Surrogate-model predictions

Task: estimate the estimated r²SCAN+rVV10 result for the Fe3Al2Si4 (010) [Cmcm]/ThN (100) [Fm-3m] interface.
Answer: ideal work of separation (W_sep) 2.04 J/m²

Task: estimate the estimated r²SCAN+rVV10 result for the Ba3P14 (010) [P21/c]/SrY2O4 (001) [Pnma] interface.
Answer: ideal work of separation (W_sep) 0.93 J/m²

Q: What does estimated r²SCAN+rVV10 give for the TiRu (110) [Pm-3m]/Mo2C (111) [Pbcn] interface?
A: The ideal work of separation (W_sep) is 4.32 J/m².

Task: estimate the estimated r²SCAN+rVV10 result for the Cs (111) [Im-3m]/BaMg2P2 (0001) [P-3m1] interface (remark: this method failed a lab check: work of separation).
Answer: ideal work of separation (W_sep) 0.28 J/m²

Q: What does estimated r²SCAN+rVV10 give for the Cs2S (100) [Pnma]/Si (100) [Fd-3m] interface?
A: The ideal work of separation (W_sep) is 0.88 J/m².

Q: What does estimated r²SCAN+rVV10 give for the Ta3N5 (001) [Cmcm]/Sr2Si (100) [Pnma] interface?
A: The ideal work of separation (W_sep) is 1.76 J/m².

Task: estimate the estimated r²SCAN+rVV10 result for the HfPdSn (100) [F-43m]/MgSe2 (100) [Pa-3] interface.
Answer: ideal work of separation (W_sep) 1.77 J/m²

Task: estimate the estimated r²SCAN+rVV10 result for the ScPt (110) [Pm-3m]/AlF3 (01-12) [R-3c] interface (remark: this method failed a lab check: work of separation).
Answer: ideal work of separation (W_sep) 0.84 J/m²

Task: estimate the estimated r²SCAN+rVV10 result for the Ta (110) [Im-3m]/CaP (10-10) [P-62m] interface (remark: this method failed a lab check: work of separation).
Answer: ideal work of separation (W_sep) 2.82 J/m²

Task: estimate the estimated r²SCAN+rVV10 result for Cmcm MgTi2O5(001) on P4/nmm CaHCl(001).
Answer: ideal work of separation (W_sep) 0.28 J/m²

Q: What does estimated r²SCAN+rVV10 give for Cr(110) on CoSi(110) (FeSi structure) (remark: this method has passed no lab check, and failed one on pairs that react)?
A: The separation work is 3.72 J/m².

Task: estimate the estimated r²SCAN+rVV10 result for the MoP (10-11) [P-6m2]/Zn (10-10) [P63/mmc] interface.
Answer: ideal work of separation (W_sep) 2.51 J/m²